Surrogate-model predictions

{"formula": "Hf(0001) on SiO2(111) (α-cristobalite structure)", "xc": "surrogate r2SCAN+rVV10", "remark": "this method failed a lab check: a work of adhesion's change between two substrates", "separation work [J m⁻²]": 2.16}
{"formula": "Er(0001) grown on HfB2(10-11)", "xc": "surrogate r2SCAN+rVV10", "ideal work of separation (W_sep) [J m⁻²]": 3.33}
{"formula": "Ir(001)/corundum-structured In2O3(11−20) interface", "xc": "surrogate r2SCAN+rVV10", "remark": "this method failed a lab check: a work of adhesion's change between two substrates", "separation work [J m⁻²]": 2.09}
{"formula": "TbHg(110) grown on hexagonal BN(0001)", "xc": "surrogate r2SCAN+rVV10", "remark": "this method failed a lab check: work of separation", "ideal work of separation (W_sep) [J m⁻²]": 0.55}
{"formula": "Mo3Si(111) grown on InGaO3(0001)", "xc": "surrogate r2SCAN+rVV10", "remark": "this method failed a lab check: work of separation", "ideal work of separation (W_sep) [J m⁻²]": 2.46}
{"formula": "Ag(111)/LiYF4(112) interface", "xc": "surrogate r2SCAN+rVV10", "remark": "this method failed a lab check: a work of adhesion's change between two substrates", "separation work [J m⁻²]": 0.37}
{"formula": "orthorhombic CaSnO3(100) grown on PrScO3(100)", "xc": "surrogate r2SCAN+rVV10", "ideal work of separation (W_sep) [J m⁻²]": 3.16}
{"formula": "TaS2(0001) grown on ThO2(111)", "xc": "surrogate r2SCAN+rVV10", "remark": "this method failed a lab check: work of separation", "ideal work of separation (W_sep) [J m⁻²]": 0.62}
{"formula": "VIr3(110) grown on Na2Se(110)", "xc": "surrogate r2SCAN+rVV10", "remark": "this method failed a lab check: work of separation", "ideal work of separation (W_sep) [J m⁻²]": 1.54}
{"formula": "SnNb2O6(100) grown on CoAl2O4(111)", "xc": "surrogate r2SCAN+rVV10", "ideal work of separation (W_sep) [J m⁻²]": 0.81}
{"formula": "V8N(100) grown on Bi2O2Se(103)", "xc": "surrogate r2SCAN+rVV10", "remark": "this method failed a lab check: work of separation", "ideal work of separation (W_sep) [J m⁻²]": 3.34}
{"formula": "cubic ZrO2(111) grown on cubic GeTe(111)", "xc": "surrogate r2SCAN+rVV10", "ideal work of separation (W_sep) [J m⁻²]": 0.63}
{"formula": "Nb2B3(111) grown on Bi(01-12)", "xc": "surrogate r2SCAN+rVV10", "ideal work of separation (W_sep) [J m⁻²]": 1.85}
{"formula": "LiTl(110) grown on CuAl2(110)", "xc": "surrogate r2SCAN+rVV10", "ideal work of separation (W_sep) [J m⁻²]": 1.43}
{"formula": "Fddd TiSi2(001) on R-3m GaGeTe(0001)", "xc": "surrogate r2SCAN+rVV10", "remark": "this method failed a lab check: work of separation", "ideal work of separation (W_sep) [J m⁻²]": 0.56}
{"formula": "I4/mmm Pt2Si(112) on Fm-3m PrH2(111)", "xc": "surrogate r2SCAN+rVV10", "ideal work of separation (W_sep) [J m⁻²]": 2.35}
{"formula": "Nb2C(100) grown on MoSe2(0001)", "xc": "surrogate r2SCAN+rVV10", "remark": "this method failed a lab check: work of separation", "ideal work of separation (W_sep) [J m⁻²]": 1.47}
{"formula": "Pt(111) grown on LaMg2(111)", "xc": "surrogate r2SCAN+rVV10", "ideal work of separation (W_sep) [J m⁻²]": 4.29}
{"formula": "Sc2C(01-11) grown on Ni2B(101)", "xc": "surrogate r2SCAN+rVV10", "ideal work of separation (W_sep) [J m⁻²]": 3.71}
{"formula": "Ni3Sn4(100) grown on YRh2(100)", "xc": "surrogate r2SCAN+rVV10", "ideal work of separation (W_sep) [J m⁻²]": 3.51}
{"formula": "Pmmn Cu3Al(100) on P63/mmc Cd(0001)", "xc": "surrogate r2SCAN+rVV10", "ideal work of separation (W_sep) [J m⁻²]": 1.72}
{"formula": "P-6m2 MoP(0001) on 4H SiC(0001)A", "xc": "surrogate r2SCAN+rVV10", "remark": "this method failed a lab check: work of separation", "ideal work of separation (W_sep) [J m⁻²]": 5.5}
{"formula": "InGaAs2(100) [zincblende (110)] grown on tetragonal BaTiO3(100)", "xc": "surrogate r2SCAN+rVV10", "ideal work of separation (W_sep) [J m⁻²]": 0.69}
{"formula": "LaRh2(111) grown on LaRu2(111)", "xc": "surrogate r2SCAN+rVV10", "ideal work of separation (W_sep) [J m⁻²]": 3.34}
{"formula": "NbAs2(20-1) grown on SrNiF6(10-10)", "xc": "surrogate r2SCAN+rVV10", "remark": "this method failed a lab check: work of separation", "ideal work of separation (W_sep) [J m⁻²]": 1.46}
{"formula": "P21/c MoO2(010) on Fm-3m NaCl(100)", "xc": "surrogate r2SCAN+rVV10", "remark": "this method failed a lab check: work of separation", "ideal work of separation (W_sep) [J m⁻²]": 0.3}
{"formula": "Cu(111) grown on PaAs2(001)", "xc": "surrogate r2SCAN+rVV10", "ideal work of separation (W_sep) [J m⁻²]": 2.05}
{"formula": "Pm-3m Ti3AlC(110) on P4/mbm Ta3B2(111)", "xc": "surrogate r2SCAN+rVV10", "ideal work of separation (W_sep) [J m⁻²]": 4.96}
{"formula": "PrPt2(111) grown on AlN(11-20)", "xc": "surrogate r2SCAN+rVV10", "remark": "this method failed a lab check: work of separation", "ideal work of separation (W_sep) [J m⁻²]": 2.33}
{"formula": "Ni3N(10-11) grown on Te2SO7(110)", "xc": "surrogate r2SCAN+rVV10", "remark": "this method failed a lab check: work of separation", "ideal work of separation (W_sep) [J m⁻²]": 1.73}
{"formula": "Cr(110)/TiC(110) interface", "xc": "surrogate r2SCAN+rVV10", "remark": "this method has passed no lab check, and failed one on pairs that react", "separation work [J m⁻²]": 4.75}
{"formula": "P-6m2 InSe(0001) on Pnma SrV2O6(100)", "xc": "surrogate r2SCAN+rVV10", "ideal work of separation (W_sep) [J m⁻²]": 0.19}